Provenance: each value below was estimated by a machine-learned model emulating the named method, and none was calculated or measured. Some random noise has been added.

According to surrogate DFT-HSE06, the Eb for neutral pair from neutral constituents (positive means attraction) for the boron–barium complex (BGe–BaGe) in diamond-cubic germanium equals 0.56 eV.
Evaluating the best-site segregation energy for the Ru interstitial at the Ge(001) face beneath a layer of Ni₂Ge (remark: an idealized interface) with surrogate DFT-r2SCAN gives -3.33 eV.
Question: For interstitial Au next to interstitial Ta in monoclinic HfO2 (P21/c), what is the binding energy E_b for neutral defects (positive = bound) in surrogate DFT-HSE06? Answer: 2.35 eV.
The pair binding energy (isolated defects minus complex) for neutral pair from neutral constituents obtained with surrogate DFT-HSE06 for Cl on O's site next to N on O's site in anatase TiO2 (I41/amd) is 2.68 eV.
If surrogate DFT-HSE06 is used for the Fe_i defect held at a vacancy whose nearest neighbours include one S in Ge (remark: all defects neutral), the resulting stepwise interstitial binding energy is about 3.3 eV.
The surrogate r2SCAN+rVV10 relaxed separation work (lower of the values for leaving the impurity on the film or on the substrate) for Sb(0001) on Ta₂C(011̄1) with Zr at 2.12 monolayer coverage between them (remark: this method has passed no lab check, and failed one on pairs that react) is 3.04 J/m².
The short answer is that the surrogate r2SCAN+rVV10 relaxed work of adhesion for an overlayer of Au(001) on ZnF₂(110) with 0.17 ML of H at the buried interface (remark: this method failed a lab check: a work of adhesion's change between two substrates) is 0.4 J/m².
Evaluating the interfacial segregation energy for an interstitial Ru atom where NiSi (MnP type) meets Ge(001) (remark: an idealized interface) with surrogate DFT-r2SCAN gives -2.7 eV.
Applied to the Na(110)/SnO(001) junction incorporating N at an areal density of 2.6 nm^-2 (remark: not checked against measurements), surrogate DFT-r2SCAN gives the film-substrate work of separation (including relaxation, with the impurity remaining on the surface where it is more stable) as about 0.7 J/m².
For Sb at a site normally held by Si at the ErS/SiGe(110) interface (remark: an idealized interface), the energy of segregation (dopant at the optimal interface site minus dopant in the semiconductor) expected from surrogate DFT-r2SCAN is about -1.95 eV.
